MgTiCoPt intermetallic (space group I4/mmm, no. 139); ML-r²SCAN; luminous transmittance of a 10 nm thick film 17 %
Pt3Pd5 intermetallic (space group Cmmm, no. 65); ML-r²SCAN; luminous transmittance of a 10 nm thick film 20 %
HfVSn4Mo2C2 (space group Cm, no. 8); ML-r²SCAN; luminous transmittance of a 10 nm thick film 21 %
Co2MoGa intermetallic (space group P4/mmm, no. 123); ML-r²SCAN; luminous transmittance of a 10 nm thick film 18 %